These calculated values have been blurred a little, so none is exact

When the complex formed by vanadium replacing silicon and beryllium replacing silicon in 4H-silicon carbide is calculated with approximate HSE06, the binding energy of the complex (positive if bound) for Be(Si)⁻¹ + vanadium(Si)⁰ -> (Be(Si)–vanadium(Si))⁻¹ is 1.49 eV. When the Te(Si)-As(Si) complex in silicon is calculated with approximate HSE06, the binding energy of the complex (positive if bound) for As(Si)⁺¹ + Te(Si)⁰ -> (As(Si)–Te(Si))⁺¹ is 0.43 eV. When the O(N)-Fe(Ga) complex in gallium nitride is calculated with approximate HSE06, the charge-state transition level (+1/0) referenced to the VBM is 2.13 eV. We ran approximate HSE06 on the Sc(Hf)-La(Hf) complex in ordered Hf₀.₅Zr₀.₅O₂ in Pc (compositionally ordered alloy) (remark: the host may rearrange around La_Hf–Sc_Hf(+1); the host may rearrange around La_Hf(+1)) and found that its binding energy of the complex (positive if bound) for La(Hf)⁺¹ + Sc(Hf)⁰ -> (La(Hf)–Sc(Hf))⁺¹ is 0.92 eV. When Ag migration by the interstitial mechanism in ZrO2 in P21/c (monoclinic, charge +1) is calculated with approximate HSE06, the 3D migration barrier is 1.91 eV. We ran approximate HSE06 on the V(Al) defect in α-alumina in R3̄c (remark: v_Al can rearrange into a lower defect) and found that its charge-state transition level (-1/-2) referenced to the VBM is 1.87 eV. When Ba on Hf's site next to In on Hf's site in monoclinic HfO2 in P21/c is calculated with approximate HSE06 (remark: the host may rearrange around Ba_Hf–In_Hf(0); the host may rearrange around Ba_Hf–In_Hf(-1)), the charge-state transition level (0/-1) referenced to the VBM is 0.54 eV. When the Li(Ga)-Al(Ga) complex in monoclinic gallium oxide is calculated with approximate HSE06, the binding energy of the complex (positive if bound) for E_F at midgap is 0.1 eV.